Approximate values from a learned model for possibly hypothetical materials:

Formula; Symmetry; Case; Method; Result
CuGe3As4 (0 1 0); No. 31; -; ML-RPBE; N adsorption energy (RPBE) 1.30 eV
monoclinic double perovskite La2MgHfO6 (1 1 -3); -; from the bulk band edges; ML-DFT-HSE06; valence band maximum below the vacuum level 7.17 eV